Estimates, from a fitted model

ML-estimated lattice constant c [Å]:
BaRu0.99Bi0.01O3 (P63/mmc, No. 194): 14.53
NiSn2Ge2 (P-3m1, No. 164): 7.49
KMn4As3O12 (R3, No. 146): 11.94
Te2H4C6Se4Cl5 (R-3, No. 148): 9.39
CsNaMgS2 (I4/mmm): 11.29
SrNdScO4 (I4/mmm, No. 139): 13.11
CaCu2As2 (I4/mmm, No. 139): 9.93
LuB2Ir10 (P4/nmm, No. 129): 5.21
Ba3YbRhO6 (R-3c): 11.62
PrLa2ClO4 (P4/mmm, No. 123): 10.65
PdTe0.61Bi0.39 (P63/mmc, No. 194): 8.74
Ce4Mo2S11 (P42/n, No. 86): 8.23
GeS1.32Se0.68 (P63/mmc): 10.15
FeNi5 (P6/mmm, No. 191): 4.198
LaCr2Ge2C (P4/mmm, No. 123): 5.77
BaLi5Bi4 (R3m, No. 160): 14.21